Fm-3m BaF2(110) with a Fm-3m Au(111) overlayer
functional: ML-r2SCAN+rVV10
remark: this method failed a lab check
work of separation: 0.39 J/m²

P2_1/c LaSe2(100) with an I4_1/amd YVO4(100) overlayer
functional: ML-r2SCAN+rVV10
remark: this method failed a lab check
work of separation: 0.84 J/m²